Estimates, from a fitted model

# ML-estimated formation enthalpy [eV/atom]; ML-estimated melting point T_m [K]; ML-estimated volume per atom V₀ [Å³ per atom]; ML-estimated Debye temperature [kelvin]
PrMn4Si8: -0.39 1600 14.09 580
Be6Si5Sr4: -0.29 1600 19.32 470